These calculated values have been blurred a little, so none is exact

approximate HSE06 predicts that As on interstitial sites [+1] in MoS2 (P63/mmc) (bulk 2H, unpaired electrons: 2) (remark: r2SCAN's barrier changed by -0.21 eV from the smaller supercell to the larger, so it may not be converged in the cell's size; If the spin changes on the way, to 0 unpaired electrons, the barrier in r2SCAN could be as low as 0.26 eV; If the spin changes on the way, to 0 unpaired electrons, the barrier in HSE06 could be as low as 0.18 eV) has a migration barrier (within the (0 0 1) plane) of 0.82 eV.
approximate r2SCAN predicts that vacancy-assisted Nb on Zr sites (with V_Zr) in ZrN (Fm-3m) (rock-salt) has a hopping barrier for long-range diffusion (in all three dimensions) of 4.47 eV.
approximate HSE06 gives Mn in interstitial configuration, q = +2 in wurtzite ZnO (unpaired electrons: 5) a rate-limiting migration barrier (in all three dimensions) of 0.79 eV.
approximate r2SCAN predicts that mobile interstitial Ru in charge state +1 in Y2O3 (bixbyite, unpaired electrons: 1) (remark: If the spin changes on the way, to 3 unpaired electrons, the barrier in r2SCAN could be as low as 2.10 eV; If the spin changes on the way, to 3 unpaired electrons, the barrier in HSE06 could be as low as 2.14 eV) has a diffusion barrier (in all three dimensions) of 2.62 eV.
approximate HSE06 predicts that Mg migration by the vacancy mechanism in Ga2O3 (C2/m) (β-phase, on Ga's site, paired with a vacancy of Ga, charge -4) (remark: The guest and the vacancy have formal charges of one sign, so they may repel, and be kept together only by the definition) has a migration energy (along [0 1 0]) of 1.62 eV.
approximate r2SCAN gives interstitial C atoms in charge state +2 in zinc-blende ZnSe an energy barrier for diffusion (excluding formation) (in all three dimensions) of 1.17 eV.
approximate r2SCAN gives vacancy-assisted C on O sites (with V_O) with charge -2 in wurtzite BeO (remark: At the highest saddle the closed shell isn't the lowest electronic state) a migration barrier (within the (0 0 1) plane) of 5.41 eV.
approximate HSE06 gives vanadium migration by the interstitial mechanism in HfSiO4 (I41/amd) (zircon-type, charge +2, unpaired electrons: 3) an E_mig along [0 0 1] of 0.91 eV.
approximate r2SCAN predicts that the F_O–V_O complex, q = +1 in ZrSiO4 (I41/amd) (zircon-type) (remark: At the highest saddle the closed shell isn't the lowest electronic state) has a migration energy (in all three dimensions) of 4.34 eV.
approximate r2SCAN predicts that diffusing C interstitials in TaN (P-6m2) (WC-type) has a migration barrier (in all three dimensions) of 2.66 eV.
approximate hybrid DFT (HSE06) predicts that vanadium migration by the interstitial mechanism in MgO (Fm-3m) (rock-salt, charge +2, unpaired electrons: 3) (remark: In r2SCAN a form with the displaced host atom further from the guest, or the host further rearranged, lies up to 0.2 eV below the lowest compact form) has a migration barrier in all three dimensions of 1.18 eV.
approximate r2SCAN gives the interstitial Ta atom, q = +4 in zinc-blende ZnS (unpaired electrons: 1) (remark: In r2SCAN a form with the displaced host atom further from the guest, or the host further rearranged, lies up to 0.2 eV below the lowest compact form) a rate-limiting migration barrier (in all three dimensions) of 1.01 eV.
approximate HSE06 predicts that Pd on interstitial sites, q = 0 in YOF (rhombohedral) has a long-range migration barrier (within the (0 0 1) plane) of 1.34 eV.
approximate r2SCAN predicts that interstitial Pt atoms, q = 0 in Si3N4 (P63/m) (β-phase) has an activation energy for migration (along [0 0 1]) of 0.23 eV.
approximate r2SCAN predicts that gold migration by the interstitial mechanism in GeO2 (P42/mnm) (rutile, charge +3) has a diffusion barrier (along [0 0 1]) of 0.83 eV.
approximate HSE06 predicts that the +3 state of Co_i in Y3Al5O12 (garnet, unpaired electrons: 4) has an energy barrier for diffusion (excluding formation) (in all three dimensions) of 0.95 eV.